Estimated by a model fitted to DFT

With estimated r²SCAN+rVV10, we obtain for MgGeP2(100)/Ge2ON2(100) a work of separation of 2.62 J/m2. Calculations on TiO(201)/cubic GeTe(110) with estimated r²SCAN+rVV10 (remark: this method failed a lab check: work of separation) yield a work of separation of 1.7 J/m2.